Values estimated by a neural network for possibly hypothetical materials (not calculations):

ZnF2(110) deposited on CuGaSe2(110) | ML-r²SCAN+rVV10 (remark: this method failed a lab check) | ideal work of separation 0.60 J/m^2
CaCuLa (Cmcm) | ML-r²SCAN | formation energy per atom -0.08 eV/atom